README: all listed values are machine-learned estimates of what the stated method would give and should not be cited as calculations or measurements. Some random noise has been added.

We consider a Sb–Hf defect pair (Sb_O–Hf_Be) in wurtzite BeO (P6_3mc), for which the ML-predicted HSE06 pair binding energy for neutral defects (positive if bound) is 3.28 eV.
The ML-predicted HSE06 result for the E_b (energy released on pairing) for neutral defects of a defect pair of interstitial lithium and interstitial titanium (Li_{i}–Ti_{i}) in beta-Ga2O3 is -0.2 eV.
We report the ML-predicted HSE06 Eb (neutral pair from neutral constituents, energy released on pairing) for a vacancy of Si next to Fe on Hf's site in HfSiO4 (I41/amd) as about 1.56 eV.
The predicted total binding energy for a dopant-vacancy complex of composition MgBi3V in diamond cubic Si (Fd-3m) (remark: all defects neutral), using ML-predicted HSE06, is about 7.4 eV.
Using ML-predicted r²SCAN, we find that the interfacial work of separation (both surfaces relaxed, impurity retained by the one that binds it more strongly) for a film of CoAl(110) on MgO(001) with 1.9 atoms/nm² of sulfur at the interface (remark: not checked against measurements) is about 0.0 J/m².
Density functional theory with ML-predicted r²SCAN puts the best-site segregation energy for interstitial manganese at the interface of YPb2 (relaxed from COD 1523371) on Si(111) (remark: an idealized interface) at about -0.83 eV.
The relaxed adhesion energy (work per area to split the interface, minimized over which surface keeps the impurity) obtained with ML-predicted r²SCAN for Ni(111) deposited over zirconium at 0.15 monolayer coverage on Ta-terminated tungsten carbide-type TaN(0001) (remark: not checked against measurements) is 5.11 J/m².
The ML-predicted HSE06 functional places the defect-pair binding energy (all species neutral, positive for attraction) for the first-neighbour pair formed by one tantalum atom adsorbed on the sheet and an adsorbed iron atom in monolayer WSe2 at 0.8 eV.
The value we adopt for the ML-predicted HSE06 association energy for neutral defects (positive if bound) of a C-on-Si substitution next to an As-on-O substitution in quartz (silica) (P3$_2$21) is 1.5 eV.
For a vacancy of O next to Ta on Sc's site in cubic Sc2O3 (Ia-3), ML-predicted HSE06 gives the binding energy of the complex for neutral pair from neutral constituents (positive means attraction) as -0.62 eV.
Next is a film of W(110) on LaPO4(010) with an amount of nitrogen equivalent to 1/2 ML at the interface (remark: this method failed a lab check: a work of adhesion's change between two substrates), where ML-predicted r2SCAN+rVV10 puts the relaxed interfacial work of separation at 1.0 J/m².
For the W-Ru pair (W_Si–Ru_i) in Si, the ML-predicted HSE06 E_bind for neutral defects (energy cost of separating the pair) is 1.52 eV.
